ML-r2SCAN with HSE06 band edges predicts that Pt3Si on β-Ga2O3(100) (remark: this method failed a lab check) has an electron barrier of 0.76 eV.

ML-r2SCAN with HSE06 band edges gives the interface between VSn2 and diamond(111) (remark: this method failed a lab check) an electron barrier of 3.99 eV.

ML-r2SCAN with HSE06 band edges predicts that NiAl on α-Ga2O3(0001) (remark: this method failed a lab check) has an electron barrier of 0.06 eV.

ML-r2SCAN with HSE06 band edges predicts that the interface between Mo5Si3 and AlN(000-1) (remark: this method failed a lab check) has an electron barrier of 2.38 eV.

ML-r2SCAN with HSE06 band edges predicts that Au2Bi on GaAs(110) (remark: this method failed a lab check) has an electron barrier of 0.82 eV.

ML-r2SCAN with HSE06 band edges predicts that the interface between ZrSi2 and BP(110) (remark: this method failed a lab check) has an electron barrier of 1.39 eV.

ML-r2SCAN with HSE06 band edges predicts that V3Si on AlGaN2(0001) (remark: this method failed a lab check) has an electron barrier of 0.87 eV.

ML-r2SCAN with HSE06 band edges gives Au5Sn on GaAs(001) (remark: this method failed a lab check) an electron barrier of 0.79 eV.

ML-r2SCAN with HSE06 band edges gives the interface between TaRu and O-terminated diamond(110) (remark: this method failed a lab check) an electron barrier of 3.20 eV.

ML-r2SCAN with HSE06 band edges predicts that the interface between V3Ir and Si(110), with P segregated at the interface (remark: this method failed a lab check) has an electron barrier of 0.51 eV.

ML-r2SCAN with HSE06 band edges predicts that the interface between ZrBi and Si(001), with Te segregated at the interface (remark: this method failed a lab check) has an electron barrier of 0.21 eV.

ML-r2SCAN with HSE06 band edges gives Y5Ge3 on AlGaN2(10-10) (remark: this method failed a lab check) an electron barrier of 1.70 eV.

ML-r2SCAN with HSE06 band edges predicts that the interface between ScPd2Ga and In2AsP(110) (remark: this method failed a lab check) has an electron barrier of -0.21 eV.

ML-r2SCAN with HSE06 band edges predicts that the interface between ScPt3 and AlSb(110) (remark: this method failed a lab check) has an electron barrier of 0.99 eV.

ML-r2SCAN with HSE06 band edges gives Rh3Te2 on AlGaN2(0001) (remark: this method failed a lab check) an electron barrier of 1.28 eV.

ML-r2SCAN with HSE06 band edges gives the interface between Ga and c-BN(110) (remark: this method failed a lab check) an electron barrier of 2.35 eV.

ML-r2SCAN with HSE06 band edges predicts that the interface between Cr and Si(001), with S segregated at the interface (remark: this method failed a lab check) has an electron barrier of 0.52 eV.

ML-r2SCAN with HSE06 band edges gives the interface between Hf5Si3 and InGaAs2(110) (remark: this method failed a lab check) an electron barrier of -0.13 eV.

ML-r2SCAN with HSE06 band edges predicts that Rh2Si on β-Ga2O3(100) (remark: this method failed a lab check) has an electron barrier of 0.55 eV.

ML-r2SCAN with HSE06 band edges predicts that the interface between ErGa2 and diamond(110) (remark: this method failed a lab check; 4f levels left out) has an electron barrier of 4.17 eV.

ML-r2SCAN with HSE06 band edges predicts that the interface between TaAl3 and 3C-SiC(110) (remark: this method failed a lab check) has an electron barrier of 0.64 eV.

ML-r2SCAN with HSE06 band edges predicts that the interface between CaGe and BAs(001) (remark: this method failed a lab check) has an electron barrier of 1.20 eV.

ML-r2SCAN with HSE06 band edges gives Pt2Ge on AlN(000-1) (remark: this method failed a lab check) an electron barrier of 3.06 eV.

ML-r2SCAN with HSE06 band edges predicts that the interface between OsO2 and H-terminated diamond(111) (remark: this method failed a lab check) has an electron barrier of 4.84 eV.